Estimates for ideal, clean interfaces

Task: estimate the ML-predicted r2SCAN+rVV10 result for FeNi (100) with a Zr2Se (110) overlayer.
Answer: work of separation 3.72 J/m²

Task: estimate the ML-predicted r2SCAN+rVV10 result for Hf (0001) with a ScPd3 (100) overlayer.
Answer: work of separation 4.89 J/m²

Task: estimate the ML-predicted r2SCAN+rVV10 result for ZrSe2 (0001) with a NbGe2 (0001) overlayer (remark: this method failed a lab check: work of separation).
Answer: work of separation 0.81 J/m²

Q: What does ML-predicted r2SCAN+rVV10 give for Fm-3m LiBr(110) on Cmcm Sr2Ta2O7(010)?
A: The work of separation is 0.67 J/m².

Task: estimate the ML-predicted r2SCAN+rVV10 result for AlN (11-20) with a ZnPdF6 (01-12) overlayer.
Answer: work of separation 2.69 J/m²

Q: What does ML-predicted r2SCAN+rVV10 give for Fe (110) on ilmenite-structured ZnTiO3 (0001) (remark: this method failed a lab check: a work of adhesion's change between two substrates)?
A: The work of separation is 1.38 J/m².

Q: What does ML-predicted r2SCAN+rVV10 give for BaNb4O6 (001) with a Pd3S (111) overlayer?
A: The work of separation is 1.5 J/m².

Q: What does ML-predicted r2SCAN+rVV10 give for R-3m Y2C(0001) on Pnma Pd3B(010)?
A: The work of separation is 3.03 J/m².